Neural-network predictions for known or invented materials:

ML-r²SCAN gives a-SiO2/a-HfO2 (oxide layer: 75% Ho + 25% W) (remark: a learned potential made the glass; this method failed a lab check; the HfO2 is largely crystalline) a threshold shift of -0.23 V.